Q: What does ML-r2SCAN meta-GGA give for Y$_{2}$Ga$_{5}$GePt$_{5}$ (P2, No. 3)?
A: The enthalpy of formation is -0.90 eV per atom.

Task: estimate the ML-r2SCAN+rVV10 result for monolayer HfS2 on Cu(100).
Answer: unrelaxed interfacial cleavage energy 1.08 J m-2

Task: estimate the ML model of a learned potential result for melt-quenched amorphous Si–Sr–O–N (33.6 at.% Si, 2.5 at.% Sr, 52.4 at.% O and 11.5 at.% N).
Answer: mass density 2.57 g/cc

Task: estimate the ML model of a dielectric-dependent hybrid with spin–orbit coupling result for the PbZr$_{0.75}$Ti$_{0.25}$O$_{3}$/SrSnO$_{3}$ heterojunction, pseudomorphic on Sr$_{0.5}$Pb$_{0.5}$Hf$_{0.75}$Ti$_{0.25}$O$_{3}$(001) (remark: this method failed a lab check).
Answer: valence-band edge of PbZr$_{0.75}$Ti$_{0.25}$O$_{3}$ above that of SrSnO$_{3}$ 1.51 eV

Task: estimate the ML-r2SCAN meta-GGA result for CeNdSnH3O7 (I41/amd).
Answer: hole effective mass 2.39 m_e

Task: estimate the ML-r2SCAN+rVV10 result for NaI(100)/Na$_{2}$HgO$_{2}$(001) (remark: this method failed a lab check).
Answer: work of separation per unit area 0.26 J m-2

Task: estimate the ML-r2SCAN meta-GGA result for melt-quenched amorphous Al$_{18.8}$Ge$_{10.8}$Sr$_{10.4}$O$_{60.1}$ (remark: a learned potential made the glass).
Answer: formation energy per atom (ΔE$_{f}$) -2.89 eV per atom

Q: What does ML-DD-RSH-CAM give for C vacancy in Al4GeC4 (Pnnm) (remark: further charges may be stable)?
A: The charge-state transition level (0/+1) referenced to the VBM is 1.62 eV.

Q: What does ML-r2SCAN meta-GGA give for the Li–In antisite pair in In$_{2}$Li$_{5}$ (R-3m, No. 166) (charge: 0)?
A: The ΔE for site exchange of a nearby atom pair is 0.62 eV.

Q: What does ML-r2SCAN+rVV10 give for Sr4BiAsI2 (P2/m)?
A: The hole effective mass is 0.83 m_e.

Task: estimate the ML-r2SCAN meta-GGA result for Ag$_{3}$Tm$_{5}$B (P6$_{3}$/mcm, No. 193).
Answer: B$_{0}$ 70 GPa

Q: What does ML-HSE06 on a learned potential's paths give for migration of the Sr vacancy in V$_{2}$SrO$_{4}$ (P2$_{1}$/c, No. 14) (ion charge: 2, path: the easiest)?
A: The E$_{mig}$ is 1.24 eV.

Task: estimate the ML-r2SCAN meta-GGA result for Th$_{3}$HfSr$_{8}$H$_{32}$ (C2/m, No. 12).
Answer: ε$_{s}$ 13.9

Task: estimate the ML-DD-RSH-CAM result for a Se-on-Sn antisite (Se$_{\mathrm{Sn}}$) in tin diselenide (P2$_{1}$/c, No. 14) (remark: further charges may be stable).
Answer: charge-state transition level (-1/0) referenced to the VBM 2.01 eV

Task: estimate the ML-HSE06 hybrid DFT result for Li4Al3Si3O12Br (P-43n).
Answer: optical dielectric constant 2.35

Q: What does ML-r2SCAN+rVV10 with HSE06 band edges give for SiGe(110) covered by hexagonal CdS(10-10)?
A: The valence-band edge of CdS above that of SiGe is -1.69 eV.

Q: What does ML-r2SCAN+U give for Mo$_{5}$Bi$_{2}$CuFeO$_{18}$ (R3, No. 146)?
A: The average electron effective mass is 3.6 m_e.

Q: What does ML-r2SCAN meta-GGA give for a-NiIrTaP (atomic ratio Ni:Ir:Ta:P = 49:14:8:29) (remark: a learned potential made the glass; the modulus is about 15% above a fully relaxed glass's)?
A: The Young's modulus is 134 GPa.

Task: estimate the ML-r2SCAN meta-GGA result for NiZr$_{6}$P$_{2}$ (P-62m, No. 189).
Answer: elastic shear modulus 75 GPa

Task: estimate the ML-PBE0 result for SbSi$_{15}$F$_{64}$ (P-43m, No. 215).
Answer: enthalpy of formation -3.19 eV per atom

Q: What does ML-r2SCAN with HSE06 band edges give for a La self-interstitial (La$_{\mathrm{i}}$) in lanthanum(III) telluride (P-4c2, No. 116) (in the growth that favours it most) (remark: further charges may be stable)?
A: The defect formation energy E^f for a mid-gap Fermi level is 2.06 eV.

Task: estimate the ML-r2SCAN+rVV10 with HSE06 band edges result for Sn(100) on MgAl2O4(001) (spinel structure).
Answer: n-SBH 3.40 eV

Q: What does ML-r2SCAN meta-GGA give for Ga$_{2}$CaSi$_{2}$ (P-3m1, No. 164)?
A: The B$_{0}$ is 64 GPa.

Q: What does ML-r2SCAN meta-GGA give for the Ga–Ni antisite pair in Ga$_{2}$Ni$_{3}$Ge (Pmma, No. 51) (charge: 0)?
A: The ΔE for site exchange of a nearby atom pair is 1.45 eV.